tetragonal VCr<sub>2</sub>O<sub>6</sub> (vanadium chromium oxide) (P4<sub>2</sub>/mnm)
functional: ML-r2SCAN+U
size of the spin polarisation at Fermi level: 100.0 %

AgIn5Se8 (P-42m), Sr on Ag's site
functional: ML-r2SCAN+rVV10 with HSE06 band edges
remark: further charges may be stable
transition level below conduction band (+1/0): 0.01 eV

rhombohedral VSiNiPO<sub>8</sub> (R3)
functional: ML-r2SCAN+U shifted to the HSE06 gap
refractive index at 589 nm (along c): 1.92

tetragonal intermetallic Sc<sub>4</sub>ZrAg (P4/mmm)
functional: ML-DFT (r2SCAN)
unscreened plasma energy of free electrons: 2.98 eV